- Ti6C3Te2 in C2/m: ML-r²SCAN constant-volume specific heat capacity at 298 K 0.38 J g⁻¹ K⁻¹
- Mg₂GaSbO₆ in R3, No. 146: ML-r²SCAN constant-volume specific heat capacity at 298 K 0.54 J g⁻¹ K⁻¹
- Lu6Nb2Ge4Te4Se3 in Pmm2: ML-r²SCAN constant-volume specific heat capacity at 298 K 0.20 J g⁻¹ K⁻¹
- Li₂SeS₄ in Pnma, No. 62: ML-r²SCAN constant-volume specific heat capacity at 298 K 0.71 J g⁻¹ K⁻¹
- Sc3Al3HfSe8 in R-3m: ML-r2SCAN+rVV10 constant-volume specific heat capacity at 298 K 0.35 J g⁻¹ K⁻¹
- FeSbS₃ in Pnma, No. 62: ML-r²SCAN constant-volume specific heat capacity at 298 K 0.42 J g⁻¹ K⁻¹
- KMnCo₂F₈ in Amm2, No. 38: ML-r2SCAN+U constant-volume specific heat capacity at 298 K 0.71 J g⁻¹ K⁻¹
- BaNi₂(IO₄)₂ in R3̄, No. 148: ML-r2SCAN+U constant-volume specific heat capacity at 298 K 0.41 J g⁻¹ K⁻¹
- Sr7Ca9PtO18 in P31m: ML-r²SCAN constant-volume specific heat capacity at 298 K 0.51 J g⁻¹ K⁻¹
- CaTiF6 in P-1: ML-r2SCAN+U constant-volume specific heat capacity at 298 K 0.82 J g⁻¹ K⁻¹
- Ca₃(SO₄)(TeO₃)₂ in P1̄, No. 2: ML-r²SCAN constant-volume specific heat capacity at 298 K 0.52 J g⁻¹ K⁻¹
- HgCuS in P1: ML-r²SCAN constant-volume specific heat capacity at 298 K 0.23 J g⁻¹ K⁻¹
- Cu₂HgGeTe₂S₂ in C2, No. 5: ML-r2SCAN+rVV10 constant-volume specific heat capacity at 298 K 0.26 J g⁻¹ K⁻¹
- KAgTiSeS2 in P21/m: ML-r²SCAN constant-volume specific heat capacity at 298 K 0.42 J g⁻¹ K⁻¹
- Zn₃BeO₄ in I4̄2m, No. 121: ML-r²SCAN constant-volume specific heat capacity at 298 K 0.55 J g⁻¹ K⁻¹
- Li2TiGeS4 in Pc: ML-r²SCAN constant-volume specific heat capacity at 298 K 0.67 J g⁻¹ K⁻¹